Machine-learning estimates, not calculations

{"formula": "Cmcm ZrGe2(021) on Fm-3m Pd(111)", "xc": "estimated r2SCAN+rVV10", "interfacial work of separation [J m-2]": 3.3}
{"formula": "P-31c Ti3O(0001) on Pm-3m PdCu3(100)", "xc": "estimated r2SCAN+rVV10", "interfacial work of separation [J m-2]": 4.8}
{"formula": "V3Si(111) [Pm-3n] on top of Ti2GaC(0001) [P6_3/mmc]", "xc": "estimated r2SCAN+rVV10", "interfacial work of separation [J m-2]": 4}
{"formula": "CdS(110) [F-43m] on top of Zn2SnO4(001) [Imma] [spinel (100)]", "xc": "estimated r2SCAN+rVV10", "interfacial work of separation [J m-2]": 1.1}